ML estimates for real and hypothetical materials (not first-principles results):

Q: What does ML-r2SCAN+U give for AgFeO(SeO3) (space group P212121) (remark: without LO-TO splitting)?
A: The top zone-centre optical mode is 815 cm^-1.

Q: What does ML-r2SCAN meta-GGA give for a dilute Sr solute in La (space group P63/mmc)?
A: The solution energy referenced to the solute's elemental chemical potential is 0.42 eV.

Q: What does ML-r2SCAN meta-GGA give for a (0001)-oriented Ti3Mn2Ge3 surface (space group P63/mcm)?
A: The specific surface energy is 1.60 J m-2.

Q: What does ML-r2SCAN+rVV10 give for a-Hf0.63Ti0.3B0.07O1.96 (remark: a learned potential made the glass)?
A: The mass density is 7.53 g/cc.

Q: What does ML-r2SCAN meta-GGA give for Cs16Mo7O29 (space group Pm)?
A: The G is 7.5 GPa.

Task: estimate the ML model of a dielectric-dependent hybrid + spin-orbit coupling result for the CaxPb1−xHfO3 (x = 0.5)–KTaO3 heterointerface, (001) orientation, at the in-plane lattice constant of K0.5Ag0.5NbO3 (remark: this method failed a lab check).
Answer: barrier height for electrons going from Ca0.5Pb0.5HfO3 to KTaO3 -1.73 eV

Q: What does ML-r2SCAN and r2SCAN+rVV10 give for Rb2BaZn2Se4 (space group R-3m)?
A: The electronic part of the relative permittivity (ε_el) is 4.62.

Task: estimate the ML-r2SCAN+rVV10 result for the Im-3m Nb(110)/P-3m1 CaCd2Sb2(0001) interface, coincidence cell 3 (remark: this method failed a lab check).
Answer: work of separation (WoS) 2.04 J m-2

Task: estimate the ML-r2SCAN+rVV10 with HSE06 band edges result for Amm2 BaTiO3(100) deposited on I-42d CuInSe2(101).
Answer: barrier height for holes going from BaTiO3 to CuInSe2 -2.21 eV

Q: What does an ML model of the study of adsorption in HSE06 (starting from r2SCAN's structures) give for a (1 0 1)-oriented Y6SnTe5 surface (space group C2/m)?
A: The HSE06 adsorption energy of H is -0.03 eV.

Task: estimate the ML-r2SCAN+rVV10 result for the (001) surface of Ba2La2S5 (space group Cmce).
Answer: specific surface energy 0.78 J m-2

Q: What does ML-r2SCAN+rVV10, quasi-harmonic to first order give for Cs4HfSe4 (space group P-43n)?
A: The direction-averaged linear expansion coefficient α_L(300 K) computed with the r2SCAN functional is 22.1 ×10⁻⁶ K⁻¹.

Task: estimate the ML-r2SCAN+rVV10 with HSE06 band edges result for P-3m1 SnS2(0001) deposited on P-4m2 AlInAs2(001) [zincblende (100)], coincidence cell 3.
Answer: barrier height for holes going from SnS2 to AlInAs2 -1.81 eV

Task: estimate the ML-r2SCAN meta-GGA result for La2Zr2Mn12P9 (space group P4/mmm).
Answer: G 61 GPa

Q: What does ML-HSE06 hybrid DFT give for O on F's site in Ag5Sc2Te4O13F (space group P21/m) (remark: further charges may be stable)?
A: The ε(0/-) − E_v is 0.49 eV.

Task: estimate the ML-r2SCAN meta-GGA result for a (0 1 3)-oriented Cu2AuZn5 surface (space group Fmmm).
Answer: specific surface energy 1.05 J m-2

Q: What does ML-r2SCAN+rVV10 give for LiRhZnSn (space group F-43m)?
A: The formation energy from the elements is -0.44 eV/atom.

Task: estimate the ML-r2SCAN+rVV10 result for the I41md NbAs(001)/P63/mmc WSe2(0001) interface (remark: this method failed a lab check).
Answer: work of separation (WoS) 1.50 J m-2

Task: estimate the ML-HSE06 + spin-orbit coupling result for In0.3125Ga0.6875As0.75Sb0.25/In0.3125Ga0.6875As on In0.25Al0.75Sb(001) (remark: this method failed a lab check).
Answer: barrier height for holes going from In0.3125Ga0.6875As0.75Sb0.25 to In0.3125Ga0.6875As 0.09 eV

Q: What does ML-HSE06 hybrid DFT give for melt-quenched amorphous In/Ti-doped GeO₂ (13 cation % In and 10 cation % Ti) (remark: a learned potential made the glass)?
A: The estimated electronic gap counting tail states is 4.48 eV.

Task: estimate the ML-r2SCAN+rVV10 result for Ba3IrGa (space group R-3m).
Answer: estimated band-gap energy 0.00 eV

Task: estimate the ML-r2SCAN and r2SCAN+rVV10 result for Si2H2Se3 (space group P61).
Answer: ε_s 5.26

Task: estimate the ML-r2SCAN+rVV10 result for Ga4SnS7 (space group C2).
Answer: m_h 1.63 m_0

Q: What does ML-r2SCAN meta-GGA give for YCrGa (space group P4/nmm)?
A: The bulk modulus is 73 GPa.

Task: estimate the ML-r2SCAN meta-GGA result for a Pt3Cr/a-Al2O3 gate stack (remark: a learned potential made the glass).
Answer: unrelaxed interfacial separation energy per unit area 1.62 J m-2

Task: estimate the ML-r2SCAN+rVV10 result for C17H16O3S (space group P-1).
Answer: bulk modulus 11.9 GPa

Q: What does ML-DD-RSH-CAM give for Mg_In in indium sesquiselenide (space group Cc) (remark: further charges may be stable)?
A: The ε(0/-) − E_v is 0.37 eV.

Task: estimate the ML-HSE06 + spin-orbit coupling result for the GaP–AlxGa1−xAs (x = 0.3125) heterointerface, (001) orientation, at the in-plane lattice constant of AlAs0.875P0.125 (remark: this method failed a lab check).
Answer: barrier height for electrons going from GaP to Al0.3125Ga0.6875As 0.24 eV

Q: What does ML-r2SCAN+D3 give for amorphous Ge22Si4Se61Te13 (remark: a learned potential made the glass)?
A: The estimated bandgap without tail states is 1.59 eV.

Task: estimate the ML-r2SCAN meta-GGA result for BiPd2Te2 (space group P63/mmc).
Answer: ω_p 4.40 eV

Q: What does ML-r2SCAN meta-GGA give for the chromium–titanium anti-site defect pair in TiCrP (space group Pnma) (charge: 0)?
A: The antisite pair formation energy (nearby sites) is 1.80 eV.

Task: estimate the ML-r2SCAN0 result for Lu2OF4 (space group P42/m) (remark: without LO-TO splitting).
Answer: top zone-centre optical mode 619 cm^-1